ML-r2SCAN gives the (-111) surface plane of C14H17N3 (P-1) (from the bulk band edges) an ionization potential of 5.0 eV. ML-r2SCAN with HSE06 band edges gives NbIr on Si(111), with segregated In (remark: this method failed a lab check) an electron barrier of 0.6 eV.